Learned estimates of DFT results for possibly hypothetical materials (not first-principles results).

We ran ML-r²SCAN on melt-quenched amorphous SiO2–Y2O3–La2O3 (82.4 mol% SiO2, 9.4 mol% Y2O3, 8.2 mol% La2O3) (remark: a learned potential made the glass) and found that its predicted band gap including tail states is 4.59 eV.

We ran ML-HSE on amorphous Si48Y47La5 oxynitride with 17% N (remark: a learned potential made the glass) and found that its predicted band gap including tail states is 4.66 eV.

When melt-quenched amorphous Ge19Si9Sb44Te6S22 (at.%) is calculated with ML-r²SCAN+D3 (remark: a learned potential made the glass), the predicted bandgap energy with band tails omitted is 1.17 eV.

When melt-quenched amorphous Si0.93Al0.07O1.2N0.51 is calculated with ML-HSE (remark: a learned potential made the glass), the predicted band gap including tail states is 4.82 eV.